compound  space group  case  functional  remark  result
Eu2Fe2OSe2F2  P-6m2  (11-23)-oriented surface, from the bulk band edges  ML-HSE06  -  valence band maximum below the vacuum level 4.36 eV
In3AlP4  P-43m  Si_P center  an ML model of the study of a defect (r2SCAN, against HSE06's band edges)  further charges may be stable  mid-gap defect formation energy in the most favourable chemical-potential limit 1.01 eV